According to ML-r2SCAN+rVV10, BL CuS (remark: this method failed a lab check) has a work of separation of 0.382 J/m².
At the ML-r2SCAN+rVV10 level, BL ThNCl (remark: this method failed a lab check) shows a work of separation of 0.422 J/m².
According to ML-r2SCAN+rVV10, BL Zn2In2S5 (remark: this method failed a lab check) has a work of separation of 0.521 J/m².
According to ML-r2SCAN+rVV10, BL ZrRhTe4 (remark: this method failed a lab check) has a work of separation of 0.394 J/m².
At the ML-r2SCAN+rVV10 level, BL Bi2Te2S (remark: this method failed a lab check) shows a work of separation of 0.289 J/m².
At the ML-r2SCAN+rVV10 level, BL HfNBr (remark: this method failed a lab check) shows a work of separation of 0.254 J/m².
According to ML-r2SCAN+rVV10, BL VFeCl5 (remark: this method failed a lab check) has a work of separation of 0.203 J/m².
According to ML-r2SCAN+rVV10, bilayer CoCl2 (remark: this method failed a lab check) has a work of separation of 0.207 J/m².
According to ML-r2SCAN+rVV10, BL ScAgGe2S6 (remark: this method failed a lab check) has a work of separation of 0.274 J/m².
According to ML-r2SCAN+rVV10, bilayer YI3 (remark: this method failed a lab check) has a work of separation of 0.171 J/m².
At the ML-r2SCAN+rVV10 level, BL LaTe2S (remark: this method failed a lab check) shows a work of separation of 0.381 J/m².
According to ML-r2SCAN+rVV10, BL As2SeO6 (remark: this method failed a lab check) has a work of separation of 0.372 J/m².
At the ML-r2SCAN+rVV10 level, bilayer PtBr4 (remark: this method failed a lab check) shows a work of separation of 0.235 J/m².
At the ML-r2SCAN+rVV10 level, BL TiTeS (remark: this method failed a lab check) shows a work of separation of 0.319 J/m².
According to ML-r2SCAN+rVV10, P bilayer (group 64) (remark: this method failed a lab check) has a work of separation of 0.374 J/m².
According to ML-r2SCAN+rVV10, BL InS (remark: this method failed a lab check) has a work of separation of 0.244 J/m².